# Surrogate-model predictions for possibly hypothetical materials (not calculations)

compound; space group; case; method; remark; result
Ca2SnO4; Pbam, orthorhombic; point defect Sn_i; ML-r2SCAN with HSE06 band edges; further charges may be stable; trap depth Ec − Et (1+/0) 1.04 eV
Sr3Ag3Al8; R-3m, rhombohedral; -; ML-DFT-r2SCAN; -; ε2 at 633 nm 22.5
NiInF5; I-42d, tetragonal; -; ML-r2SCAN+U; -; estimated lowest direct bandgap 3.93 eV
CsFeGe2O6; I41/a, tetragonal; -; ML-DFT-HSE06; -; reflectance in the transparent region below the gap 0.069
YGa2Sb2; R-3m, rhombohedral; -; ML-r2SCAN+rVV10; -; reflectivity (450 nm) 50.2 %
Al2TiN3; P-3m1, trigonal; -; ML-DFT-r2SCAN; -; net spin moment 0.000 μB/atom
LaNiF5; C2/c, monoclinic; -; ML-r2SCAN+U shifted to the HSE06 gap; -; n(589 nm) 1.49
Sc3RhSi2; Pnma; (001) surface; ML-DFT-r2SCAN; -; direction-averaged surface stress (tensile positive) 0.89 N/m